ML-r2SCAN+rVV10 with HSE06 band edges gives the V (110)/Zr-ended SrZrO₃ (101) interface an n-type SBH of 1.3 eV.

ML-r2SCAN+U gives Ti₁₅GeO₃₂ in C2/m, monoclinic a bulk modulus B of 215 GPa.

ML-r²SCAN predicts that the (201) surface of Mg8Sn2Si in C2/m has a surface energy per unit area of 0.6 J m-2.

ML-r²SCAN gives Zn₂GaAsN₄ in Pmn2₁, orthorhombic a shear modulus of elasticity of 95 GPa.

ML-r2SCAN+U+rVV10 gives TiVF₇ in I4/mmm, tetragonal a predicted bandgap of 1.5 eV.

ML-r2SCAN+rVV10 predicts that R-3c IrF3(10-11) on I23 Bi12GeO20(100) (remark: this method failed a lab check) has a work of separation W_sep of 1.7 J m-2.

ML-r2SCAN+rVV10 gives C₁₈H₂₀N₂NiO₄ in P1̄, triclinic a shear modulus of elasticity of 7 GPa.

ML-r2SCAN+rVV10 predicts that Cs₂LiMgInSn₃ in R3m, rhombohedral has an average lattice thermal conductivity κL at room temperature without isotope scattering (Boltzmann transport equation, r2SCAN) of 0.9 W/(m K).

ML-HSE06 gives RbNaLi₂Lu₂O₅ in Cmcm, orthorhombic a predicted bandgap of 5.4 eV.

ML-r²SCAN gives CaHgGa in P6̄m2, hexagonal an enthalpy of formation of -0.6 eV per atom.

ML-HSE06 predicts that Na₃Tl₃MgBr₈ in R3̄m, rhombohedral has a predicted bandgap of 3.7 eV.

ML-r2SCAN+rVV10 gives amorphous silicon aluminum oxynitride (Si₀.₉₆Al₀.₀₄O₀.₃₂₉N₁.₁₀₁) (remark: a learned potential made the glass) a mass density ρm of 2.9 g/cm3.

ML-r2SCAN+rVV10 gives the (010) surface of CdTa2O6 in Pbcn an ionisation energy of 7.8 eV.

ML-r²SCAN predicts that V₂CoSiSnIr in R32, rhombohedral (remark: without LO-TO splitting) has a maximum zone-center phonon frequency (no LO-TO splitting) of 353 cm-1.

ML-r²SCAN gives Ca2CO4 in Pnma an average lattice thermal conductivity κL at room temperature without isotope scattering (Boltzmann transport equation, r2SCAN) of 4 W/(m K).

ML-r2SCAN with HSE06's shift gives amorphous Al₀.₅₅Pb₀.₃₅Si₀.₁Ox (remark: a learned potential made the glass; this method failed a lab check) a predicted Tauc optical gap of 3.8 eV.

ML-r²SCAN gives Rh₂GeAs in Pmn2₁, orthorhombic a shear modulus of elasticity of 82 GPa.

ML-r²SCAN gives Cs₃YHf₆Al₂O₁₈ in P2/m, monoclinic (at T = 300 K) a κ_lat without phonon-isotope scattering of 4 W/(m K).

an ML model of a learned potential predicts that amorphous silicon tantalum aluminum oxynitride (Si₀.₅₃Ta₀.₃₅Al₀.₁₂O₁.₂₄N₀.₅₈₃) has a ρ_mass of 4.6 g/cm3.

an ML model of a dielectric-dependent hybrid + spin-orbit coupling predicts that β-Al₂O₃/β-AlIn₀.₂₅Ga₀.₇₅O₃ (substrate: β-Ga₂O₃(010)) (remark: this method failed a lab check) has a valence-band offset (first layer minus the second layer) of 0.0 eV.

ML-r2SCAN+rVV10 predicts that Sc₂S₂Se in P3̄m1, trigonal (temperature: 300) has an average lattice thermal conductivity κL at room temperature without isotope scattering (Boltzmann transport equation, r2SCAN) of 7 W/(m K).

ML-r2SCAN+rVV10 predicts that SbO(AsO₄) in Pnma, orthorhombic has an enthalpy of formation of -1.4 eV per atom.

ML-r²SCAN predicts that K2Na12CdTe2O14 in P21 has a predicted bandgap of 2.3 eV.

ML-r²SCAN predicts that a ScNiGa₂/AlGaN₂ (0001̄) Schottky junction has a specific interfacial energy of 0.3 J m-2.

ML-r2SCAN+rVV10 gives TiN(001) on BaF2(110) (fluorite structure) (remark: this method failed a lab check) a work of separation W_sep of 0.6 J m-2.

ML-r2SCAN with HSE06 band edges gives a hydrogen vacancy in BeNH in Pnma, orthorhombic (remark: further charges may be stable) a charge-state transition level (0/1-) referenced to the VBM of 1.9 eV.

ML-r²SCAN gives Ba₄SbMo in C2/m, monoclinic a plasma frequency of 1.6 eV.

ML-r²SCAN gives PdReN2 in P63/mmc an enthalpy of formation of -0.1 eV per atom.

ML-r2SCAN+rVV10 gives amorphous Co36Te28Pb23Bi13 oxide (remark: a learned potential made the glass) a Young's modulus (Y) of 42 GPa.

ML-r²SCAN predicts that La2IrO6 in P21/c has an effective mass of electrons of 3 m_0.

ML-r²SCAN gives SiO₂/HfO₂ (amorphous, oxide dipole layer with B/Ca = 50/50, B + Ca dose: 10.9×10¹⁴ atoms/cm²) (remark: a learned potential made the glass; this method failed a lab check; the HfO2 is largely crystalline) a Vt shift of -0.60 V.

ML-r²SCAN gives LaNbSn2 in Cmcm a plasma frequency of 2.4 eV.